Estimated by a model fitted to DFT

At the estimated HSE06 level, the Li_{i}-Y_{Hf} associate in monoclinic HfO2 shows a pairing energy ((Y_{Hf}-Li_{i})[+] from Y_{Hf}[0] + Li_{i}[+], energy cost of separating the pair) of 0.13 eV.
According to ML-estimated HSE06, the S_{O}-C_{O} associate in α-Al2O3 (remark: shallow levels aren't counted) has a transition level ε(+/0) measured from the VBM of 3.17 eV.
According to ML-HSE06, B on C's site next to interstitial Mn in 4H-SiC [P63mc] (remark: shallow levels aren't counted) has a transition level ε(2+/+) measured down from the CBM of 2.23 eV.
At the surrogate HSE06 level, the H_{i}-Cr_{i} associate in wurtzite GaN [P6_3mc] shows a pairing energy ((Cr_{i}-H_{i})[+] from Cr_{i}[0] + H_{i}[+], energy cost of separating the pair) of 1.25 eV.